Estimates from a network trained on simulations (not first-principles results):

ML-r2SCAN+rVV10 run on Cs2CdBiPdI9 in C2/c finished: formation energy = -0.88 eV/atom
ML-DFT-r2SCAN run on AuBa₂Ga₃Ge₄ in #115 finished: predicted band gap = 0.00 eV
ML-r2SCAN+rVV10 run on H₁₅C₄SN₆O₄ in #9 finished: predicted band gap = 2.85 eV
ML-DFT-PBEsol run on La₂PbTe in #123 finished: resistivity at 300 K = 33.8 μΩ cm
ML-r2SCAN+rVV10 with HSE06 band edges run on SrTiO₃(100) covered by Ca₅P₃O₁₂F(101̄1) finished: valence offset (film less substrate) = -0.88 eV
ML-DFT-r2SCAN run on amorphous Fe62Cu38 (remark: a learned potential made the glass) finished: density = 8.10 g/cm³
ML-r2SCAN+rVV10 with HSE06 band edges run on PaAs(100) contact to HgCdO₂(100) (remark: this method failed a lab check) finished: electron barrier = -0.09 eV
ML-r2SCAN+rVV10 run on Ca(001) on TiO2-ended SrTiO3(001) (cubic perovskite structure) (remark: this method failed a lab check) finished: work of separation = 2.31 J/m²
ML-r2SCAN+rVV10 run on La₂BiO₂(101)/CeO₂(111) interface (remark: this method failed a lab check) finished: work of separation = 1.25 J/m²
ML-r2SCAN+U and HSE06 run on MnO₁₂P₄Sr in #15 finished: electronic permittivity = 2.45
ML-DFT-r2SCAN run on Mg₆Si₂Sr in #123 finished: predicted band gap = 0.00 eV
ML-DFT-r2SCAN run on ordered Sc₀.₅Al₀.₅N in #115 finished: shear modulus = 65 GPa
ML-r2SCAN+rVV10 run on bilayer TlNH3F3 (remark: this method failed a lab check) finished: work of separation = 0.520 J/m²
ML-DFT-r2SCAN run on Al₃Mn₄Si in #123 finished: plasma frequency = 3.62 eV
ML-DFT-r2SCAN run on BaSeO3 in P21/m, (10-1) surface, from the bulk band edges finished: ionization potential = 6.07 eV
ML-DFT-r2SCAN run on K₂Se₃Sn(001) in #64 finished: ionization potential = 5.66 eV
ML-DFT-HSE06 run on AgAuS₃ in #14, point defect F_S (remark: further charges may be stable) finished: transition level above valence band (+1/0) = 0.40 eV
ML-DFT-HSE06 run on Cd₂MoO₈Te in #88, point defect F_O (remark: further charges may be stable) finished: transition level above valence band (+1/0) = 3.18 eV
ML-DFT-r2SCAN run on Pd₅SeZn(113) in #123 finished: work function = 4.88 eV
ML-r2SCAN+rVV10 run on Bi(0001)/Mo₂C(101) interface (remark: this method failed a lab check) finished: work of separation = 1.73 J/m²
ML-r2SCAN+rVV10 run on AsBeBi₄MgTh₅(11̄0) in #1 finished: surface energy = 1.04 J/m2
ML-r2SCAN with hybrid band edges run on film of amorphous Ti₀.₈Ta₀.₂O₂.₁ on monolayer WSe₂ (remark: a learned potential made the glass; this method failed a lab check) finished: electron barrier = -0.25 eV
ML-r2SCAN with HSE06 band edges run on interface between VIr₃ and InP(100) (remark: this method failed a lab check) finished: electron barrier = 0.41 eV
ML-r2SCAN+rVV10 run on amorphous W20Sb9Te71 (remark: a learned potential made the glass) finished: Young's modulus = 25.8 GPa